Estimates, from a fitted model

Each compound, then its ML-estimated volume per atom [Å³]
Zr0.03Mo0.97 15.68
YH5C4SN2O7 10.43
Cs2Mg3O14P4 15.11
CuH4C4S6 15.76
B6F2Ge3O24Sc6Sr 10.68
NOS2Y3 19.02
RhSc2Tm6 26.9
GaGeNaO4 13.95